Machine-learning estimates, not calculations

Calculations on an extra O atom between lattice sites and Ga substituting for N side by side in β-Si3N4 (P63/m) with estimated HSE06 yield a fixed-charge binding energy for Ga_N(0) + O_i(0) → Ga_N–O_i(0) of 3.14 eV. With ML-estimated HSE06, we obtain for a complex of Lu on the Hf sublattice and the Sn-on-Hf substitution at nearest-neighbour separation in monoclinic HfO2 a complex binding energy for total charge -1 of 0.06 eV.